This document contains no calculations or measurements, only machine-learned estimates of what each named method would give. Some random noise has been added.

The neutral-pair binding energy (positive when the pair is more stable than its separate neutral parts) for the V_O defect with substitutional Be on the Ce site as its nearest neighbour in fluorite CeO2, according to ML-predicted HSE06, is 3.2 eV.
For Co-ended CoSi(111) (FeSi structure) covered first with Mn at a dose of 1.0e15 cm^-2 and then with Au(111) (remark: not checked against measurements), the impurity-modified work of separation expected from ML-predicted r2SCAN is 2.6 J/m².
Next is Mo(110) deposited over 0.95 ML of Cl on NaCl(110) (rock salt structure) (remark: this method failed a lab check: a work of adhesion's change between two substrates), where ML-predicted r2SCAN+rVV10 puts the work of adhesion (energy per area to part the interface into relaxed surfaces, leaving the impurity where the energy is lower) at 0.4 J/m².
The ML-predicted HSE06 prediction for the complex binding energy (sum of the two neutral formation energies minus that of the neutral pair) of the In_Si substitutional defect as a nearest neighbour of interstitial Cl in Si2N2O is 1.5 eV.
For the N interstitial at the interface that SiGe(001) forms with amorphous Hf0.9Si0.1O1.45N0.36 (remark: an idealized interface; a learned potential made the glass), the ML-predicted r2SCAN segregation energy (final minus initial energy as the dopant leaves the semiconductor interior for the best interface site) is about -1.6 eV.
At the ML-predicted HSE06 level, the pairwise binding energy for the nearest-neighbour configuration of Ge occupying one Sn site and Zr at a site normally held by Sn in rutile SnO2 (remark: all defects neutral) is about -0.1 eV.
At the ML-predicted HSE06 level, the pair dissociation energy (energy needed to split the neutral pair into isolated neutral defects) for a single C interstitial next to one In atom in place of a host Sn atom in litharge-type SnO is 1.1 eV.
According to ML-predicted r2SCAN, the film-substrate work of separation (including relaxation, with the impurity remaining on the surface where it is more stable) for an overlayer of Sb(0001) on KMgF3(110) (cubic perovskite structure) with 12.8 atoms of H per square nanometre at the buried interface (remark: not checked against measurements) equals about 0.1 J/m².
For a single Zr interstitial and a single P atom replacing O on neighbouring sites in HfSiO4 (I41/amd), the ML-predicted HSE06 binding energy (cost of moving the two defects far apart, all species neutral) is 5.58 eV.
This section concerns Hf at a site normally held by B with a single Br atom replacing N as its nearest neighbour in cubic BN, whose pair dissociation energy (energy needed to split the neutral pair into isolated neutral defects) in ML-predicted HSE06 is -0.1 eV.
Evaluating the binding energy (energy released when two neutral defects form a neutral pair) for a single S vacancy with Ba on the W sublattice as its nearest neighbour in monolayer WS2 with ML-predicted HSE06 gives about 2.63 eV.
We consider interstitial Zn in the first coordination shell of one Cu atom in an interstitial position in silicon, for which the ML-predicted HSE06 binding energy (energy released when two neutral defects form a neutral pair) is about 0.40 eV.
When F at an interstitial site held at a vacant site bordered by two Ge in substitutional positions in silicon is treated with ML-predicted HSE06, the incremental binding energy (separate cluster and interstitial minus the combined complex, all neutral) is 2.71 eV.
